Estimates from a network trained on simulations for possibly hypothetical materials

When Te (10-10) [P3₁21] on Si₂N₂O (110) [Cmc2₁] is calculated with ML-r2SCAN+rVV10, the interface dipole is -1.1 eV.

When SrTiO₃ (110) [Pm-3m] on Cu₃NbSe₄ (110) [P-43m], coincidence cell 2 is calculated with ML-r2SCAN+rVV10, the interface dipole is -0.3 eV.

When CaTe (100) [Fm-3m] on AgGaS₂ (110) [I-42d] is calculated with ML-r2SCAN+rVV10, the interface dipole is -1.2 eV.

We ran ML-r2SCAN+rVV10 on Sb₂Se₃ (100) [Pnma] on ZrSiO₄ (100) [I4₁/amd] and found that its interface dipole is -0.5 eV.

When WC (10-10) [P-6m2] on MoTe₂ (0001) [P6₃/mmc] is calculated with ML-r2SCAN+rVV10, the interface dipole is 0.8 eV.

We ran ML-r2SCAN+rVV10 on SrZrO₃ (010) [Pnma] on KN₃ (001) [I4/mcm] and found that its interface dipole is -0.1 eV.

We ran ML-r2SCAN+rVV10 on TaB (010) [Cmcm] on Au₂O₃ (010) [Fdd2] and found that its interface dipole is -1.7 eV.

When P-1 Fe3Al2Si3(001) on Pm-3m BaSnO3(110) is calculated with ML-r2SCAN+rVV10, the interface dipole is -0.2 eV.

We ran ML-r2SCAN+rVV10 on Ta₃N₅ (001) [Cmcm] on GaAs (110) [F-43m] and found that its interface dipole is -0.9 eV.

When ZnAl₂O₄ (100) [Fd-3m] on BN (0001) [P6₃/mmc] is calculated with ML-r2SCAN+rVV10, the interface dipole is 0.4 eV.

When Ag (100) [Fm-3m] on Ca₂PI (0001) [R-3m], coincidence cell 2 is calculated with ML-r2SCAN+rVV10, the interface dipole is 0.4 eV.

When R-3c AlF3(10-14) on Fm-3m Ar(111) is calculated with ML-r2SCAN+rVV10, the interface dipole is 0.1 eV.

We ran ML-r2SCAN+rVV10 on GaAs (110) [F-43m] on Zn₃P₂ (001) [P4₂/nmc] and found that its interface dipole is 0.6 eV.

When MgPd (110) [Pm-3m] on RbErS₂ (10-11) [R-3m] is calculated with ML-r2SCAN+rVV10, the interface dipole is 2.1 eV.

We ran ML-r2SCAN+rVV10 on CdSe (11-20) [P6₃mc] on Ga₂AsP (112) [P-4m2] [zincblende (110)] and found that its interface dipole is -0.1 eV.

When ScPd₃ (111) [Pm-3m] on NaCl (100) [Fm-3m] is calculated with ML-r2SCAN+rVV10, the interface dipole is 1.6 eV.

We ran ML-r2SCAN+rVV10 on PdSb₂ (100) [Pa-3] on PbS (100) [Fm-3m] and found that its interface dipole is 0.5 eV.

We ran ML-r2SCAN+rVV10 on Cmce FeSi2(201) on Pnma NaMgF3(101) and found that its interface dipole is 1.2 eV.

We ran ML-r2SCAN+rVV10 on LiF (100) [Fm-3m] on Sr₂TiO₄ (001) [I4/mmm], coincidence cell 2 and found that its interface dipole is 0.7 eV.

We ran ML-r2SCAN+rVV10 on MoS₂ (0001) [P6₃/mmc] on BaHCl (001) [P4/nmm] and found that its interface dipole is -0.1 eV.

When FeRh (110) [Pm-3m] on BiScO₃ (010) [Cc] is calculated with ML-r2SCAN+rVV10, the interface dipole is 0.4 eV.

We ran ML-r2SCAN+rVV10 on Si₂N₂O (110) [Cmc2₁] on SnO₂ (100) [P4₂/mnm] and found that its interface dipole is 0.0 eV.

We ran ML-r2SCAN+rVV10 on ZrSi₂ (010) [Cmcm] on LaOF (001) [P4/nmm] and found that its interface dipole is 0.2 eV.

When ZrTe (10-10) [P-6m2] on La₄Ti₃O₁₂ (0001) [R-3] is calculated with ML-r2SCAN+rVV10, the interface dipole is 0.3 eV.